Estimated by a model fitted to DFT

Crystal & Case & Method & Result \\
\hline
diamond-cubic Ge & In_Ge–Si_Ge complex & ML-HSE06 & complex binding energy (energy released on pairing) for Fermi energy at the valence band edge 0 eV \\
hexagonal BN & Mo_B–O_N complex & estimated HSE06 & complex binding energy (energy released on pairing) for Mo_B⁰ + O_N⁺ -> (Mo_B–O_N)⁺ 1.41 eV \\